Estimated by a model fitted to DFT

Task: estimate the ML-predicted r²SCAN+rVV10 result for R3m NiS(11-20) on Fd-3m YRh2(100).
Answer: ideal work of separation 3.3 J/m^2

Q: What does ML-predicted r²SCAN+rVV10 give for I4/mmm WSi2(001) on Cmc21 MoP2(010)?
A: The ideal work of separation is 2.4 J/m^2.

Task: estimate the ML-predicted r²SCAN+rVV10 result for V(110) bonded to V₂C(111) (remark: this method has passed no lab check, and failed one on pairs that react).
Answer: ideal work of separation 4.8 J/m^2

Q: What does ML-predicted r²SCAN+rVV10 give for a SrTiO₃(100) [Pm3̄m]/Pb₂O₃(101̄) [P2₁/c] stack?
A: The ideal work of separation is 1.1 J/m^2.

Task: estimate the ML-predicted r²SCAN+rVV10 result for a VNi₃(101) [I4/mmm]/YNiSb(110) [F4̄3m] stack (remark: this method failed a lab check: work of separation).
Answer: ideal work of separation 3.4 J/m^2

Q: What does ML-predicted r²SCAN+rVV10 give for a VB(010) [Cmcm]/CuAu₃(100) [Pm3̄m] stack?
A: The ideal work of separation is 4 J/m^2.

Q: What does ML-predicted r²SCAN+rVV10 give for P4/mmm Ca3BN3(110) on Cmc21 Si2N2O(100)?
A: The ideal work of separation is 1.8 J/m^2.

Q: What does ML-predicted r²SCAN+rVV10 give for a PdGe(101) [Pnma]/Ba₂ZrS₄(001) [I4/mmm] stack (remark: this method failed a lab check: work of separation)?
A: The ideal work of separation is 0.9 J/m^2.

Q: What does ML-predicted r²SCAN+rVV10 give for a HfSi₂(010) [Cmcm]/GaTe(201̄) [C2/m] stack (remark: this method failed a lab check: work of separation)?
A: The ideal work of separation is 0.9 J/m^2.

Task: estimate the ML-predicted r²SCAN+rVV10 result for a TaO₂(110) [P4₂/mnm]/ZnCl₂(100) [Pna2₁] stack (remark: this method failed a lab check: work of separation).
Answer: ideal work of separation 1.1 J/m^2

Task: estimate the ML-predicted r²SCAN+rVV10 result for Pm-3m TbHg(110) on Pnma TiB(001).
Answer: ideal work of separation 3 J/m^2

Q: What does ML-predicted r²SCAN+rVV10 give for a CsICl₂(011̄2) [R3̄m]/ZrGeTe₄(010) [Cmc2₁] stack?
A: The ideal work of separation is 0.2 J/m^2.